{"formula": "Co6SO12", "sg": "R-3, rhombohedral", "case": "(01-12) surface", "xc": "ML-r2SCAN+rVV10", "surface energy [J/m^2]": 1.23}
{"formula": "C4H16La4N2O2Pb", "sg": "P21/c, monoclinic", "case": "(100) surface", "xc": "ML-r2SCAN+rVV10", "surface energy [J/m^2]": 0.30}
{"formula": "Mg2CdZnSi3As6S", "sg": "P1, triclinic", "case": "(111) surface", "xc": "ML-r2SCAN", "surface energy [J/m^2]": 0.70}
{"formula": "I3F", "sg": "P-1", "case": "(10-3) surface", "xc": "ML-r2SCAN+rVV10", "surface energy [J/m^2]": 0.17}